ML-r2SCAN+rVV10 with HSE06 band edges gives Pb(001) on Si-ended La2SiO5(010) (X1 oxyorthosilicate structure) an n-type Schottky barrier of 2.3 eV. ML-r2SCAN+rVV10 with HSE06 band edges predicts that KSmS2(0001) (R-3m) on top of InAs(111)A (F-43m) (remark: 4f levels left out) has a VBM of KSmS2 relative to InAs of -0.4 eV.